Machine-learning estimates, not calculations

Compound	Space group	Case	Functional	Remark	Result
baddeleyite-type hafnia	-	Al-N pair (Al_{Hf}–Nᵢ)	ML-estimated hybrid DFT (HSE06)	-	binding energy (positive if they attract) (Al_Hf(-1) + N_i(+3) → Al_Hf–N_i(+2)) 2.76 eV
SiC	P63mc	Co migration by the vacancy mechanism, 4H, on Si's site, paired with a vacancy of Si, charge 0	estimated DFT (r2SCAN)	-	migration barrier 4.15 eV
alpha-aluminum oxide	-	Y-F pair (Y_{Al}–Fᵢ)	ML-predicted hybrid DFT (HSE06)	shallow levels aren't counted	transition level below conduction band (0/-1) 6.23 eV
diamond cubic silicon	-	C-Mn pair (Cᵢ–Mnᵢ)	ML-estimated hybrid DFT (HSE06)	shallow levels aren't counted	transition level above valence band (+1/0) 0.84 eV
rutile germania	-	Sn-O pair (Sn_{Ge}–Oᵢ)	surrogate hybrid DFT (HSE06)	shallow levels aren't counted	transition level below conduction band (+1/0) 2.78 eV
BN (boron nitride)	P6₃/mmc	interstitial Ru (Ruᵢ) diffusion, hexagonal, q=+1	surrogate DFT (r2SCAN)	-	migration barrier 0.44 eV
wurtzite aluminum nitride	-	Co-H pair (Coᵢ–Hᵢ)	surrogate hybrid DFT (HSE06)	-	binding energy (positive if they attract) (Co_i(+1) + H_i(+1) → Co_i–H_i(+2)) -0.14 eV
zinc-blende gallium(III) arsenide	-	Se-Cu pair (Se_{As}–Cuᵢ)	estimated hybrid DFT (HSE06)	shallow levels aren't counted	transition level above valence band (+2/0) 0.91 eV
diamond-cubic Ge	Fd-3m	Au on Ge's site next to Nb on Ge's site	ML-hybrid DFT (HSE06)	-	binding energy (positive if they attract) (Au_Ge(-1) + Nb_Ge(+1) → Au_Ge–Nb_Ge(0)) 0.93 eV
ZrSiO₄ (zirconium orthosilicate)	I4₁/amd	K-Na pair (K_{Si}–Naᵢ)	estimated hybrid DFT (HSE06)	-	binding energy (positive if they attract) (K_Si(-2) + Na_i(+1) → K_Si–Na_i(-1)) 1.38 eV
ZrN (zirconium mononitride)	Fm3̄m	Zr-vacancy-assisted migration of Zr-site As, rock-salt	ML-predicted DFT (r2SCAN)	-	migration barrier 3.12 eV
ZrO₂ (zirconium dioxide)	P4₂/nmc	interstitial Ge (Geᵢ) diffusion, tetragonal, q=0	estimated hybrid DFT (HSE06)	-	migration barrier 1.35 eV
Cu₂O (copper(I) oxide)	Pn3̄m	interstitial Zr (Zrᵢ) diffusion, cuprite, q=+2	ML-DFT (r2SCAN)	-	migration barrier 0.66 eV
wurtzite beryllia	P6₃mc	C-Li pair (C_{Be}–Liᵢ)	estimated hybrid DFT (HSE06)	shallow levels aren't counted	transition level above valence band (-1/-2) 7.7 eV
ZnS (zinc sulphide)	F4̄3m	interstitial vanadium diffusion, zinc-blende, q=+3	ML-DFT (r2SCAN)	-	migration barrier 1.31 eV
MgO (magnesia)	Fm3̄m	Ag-N pair (Ag_{Mg}–Nᵢ)	surrogate hybrid DFT (HSE06)	-	binding energy (positive if they attract) (between neutral defects) 1.08 eV